Machine-learning estimates, not calculations

Q: What does ML-predicted r2SCAN+rVV10 give for cubic NbN (100) on an orthorhombic AlO2H (100) substrate (remark: this method failed a lab check: work of separation)?
A: The ideal work of separation (W_sep) is 0.57 J m-2.

Task: estimate the ML-predicted r2SCAN+rVV10 result for hexagonal La (0001) on a fcc Pb (100) substrate.
Answer: ideal work of separation (W_sep) 1.84 J m-2

Q: What does ML-predicted r2SCAN+rVV10 give for tetragonal TaP (101) on a MAX-phase Ti2AlN (0001) substrate?
A: The ideal work of separation (W_sep) is 4.46 J m-2.

Task: estimate the ML-predicted r2SCAN+rVV10 result for R-3c Ni3C(01-12) on P63/mmc BaAgP(0001) (remark: this method failed a lab check: work of separation).
Answer: ideal work of separation (W_sep) 1.14 J m-2

Q: What does ML-predicted r2SCAN+rVV10 give for Cu(111) on ZnO(10−10) (wurtzite structure) (remark: this method failed a lab check: a work of adhesion's change between two substrates)?
A: The separation work is 1.6 J m-2.

Task: estimate the ML-predicted r2SCAN+rVV10 result for cubic V3Sb (111) on an orthorhombic SrGa2Te4 (010) substrate (remark: this method failed a lab check: work of separation).
Answer: ideal work of separation (W_sep) 1.28 J m-2

Q: What does ML-predicted r2SCAN+rVV10 give for Cmcm Pd3Te2(010) on I4/mcm Ta2Ni(211)?
A: The ideal work of separation (W_sep) is 3.98 J m-2.

Task: estimate the ML-predicted r2SCAN+rVV10 result for rock-salt HgPo (100) on a post-perovskite CaPtO3 (011) substrate (remark: this method failed a lab check: work of separation).
Answer: ideal work of separation (W_sep) 1.45 J m-2

Task: estimate the ML-predicted r2SCAN+rVV10 result for orthorhombic Pd7Se4 (010) on a tetragonal NbAs (103) substrate.
Answer: ideal work of separation (W_sep) 1.93 J m-2

Task: estimate the ML-predicted r2SCAN+rVV10 result for tetragonal TiAl (001) on a cubic NiAl (110) substrate.
Answer: ideal work of separation (W_sep) 4.06 J m-2

Q: What does ML-predicted r2SCAN+rVV10 give for rhombohedral Ni3C (11-23) on an orthorhombic BiInO3 (010) substrate (remark: this method failed a lab check: work of separation)?
A: The ideal work of separation (W_sep) is 1.77 J m-2.

Task: estimate the ML-predicted r2SCAN+rVV10 result for CuPd(110) on TaN(001) (rock salt structure) (remark: this method has passed no lab check, and failed one on pairs that react).
Answer: separation work 3.03 J m-2

Task: estimate the ML-predicted r2SCAN+rVV10 result for hexagonal Be (10-11) on a cubic Pd3Sn (110) substrate.
Answer: ideal work of separation (W_sep) 3.79 J m-2

Task: estimate the ML-predicted r2SCAN+rVV10 result for RuAl(110) on TiO2(100) (rutile structure) (remark: this method failed a lab check: a work of adhesion's change between two substrates).
Answer: separation work 1.27 J m-2

Task: estimate the ML-predicted r2SCAN+rVV10 result for orthorhombic ScGe (111) on a cubic C (110) substrate (remark: this method failed a lab check: work of separation).
Answer: ideal work of separation (W_sep) 2.87 J m-2

Task: estimate the ML-predicted r2SCAN+rVV10 result for body-centered tetragonal In (101) on a tetragonal PrOCl (001) substrate (remark: this method failed a lab check: work of separation).
Answer: ideal work of separation (W_sep) 0.25 J m-2

Q: What does ML-predicted r2SCAN+rVV10 give for monoclinic Ir4Si5 (100) on a hexagonal Ta2GaC (0001) substrate?
A: The ideal work of separation (W_sep) is 4.11 J m-2.

Task: estimate the ML-predicted r2SCAN+rVV10 result for cubic LaMg (100) on a B2 TiTc (110) substrate.
Answer: ideal work of separation (W_sep) 2.67 J m-2

Q: What does ML-predicted r2SCAN+rVV10 give for P63/mmc Zr3Al3C5(0001) on Fddd TiGe2(111)?
A: The ideal work of separation (W_sep) is 2.01 J m-2.

Q: What does ML-predicted r2SCAN+rVV10 give for anti-PbCl2-type Cs2S (101) on an orthorhombic TaVO5 (100) substrate?
A: The ideal work of separation (W_sep) is 0.68 J m-2.

Task: estimate the ML-predicted r2SCAN+rVV10 result for ZrSi2-type HfGe2 (010) on a rhombohedral LaCuO3 (10-14) substrate.
Answer: ideal work of separation (W_sep) 4.01 J m-2

Q: What does ML-predicted r2SCAN+rVV10 give for tetragonal Rb2HgO2 (001) on a cubic SrS (100) substrate?
A: The ideal work of separation (W_sep) is 0.68 J m-2.

Q: What does ML-predicted r2SCAN+rVV10 give for Co(0001) on Mo2C(111) (ζ-Fe2N structure) (remark: this method has passed no lab check, and failed one on pairs that react)?
A: The separation work is 3.59 J m-2.

Task: estimate the ML-predicted r2SCAN+rVV10 result for tetragonal TaMoN (001) on a bcc K (100) substrate.
Answer: ideal work of separation (W_sep) 0.58 J m-2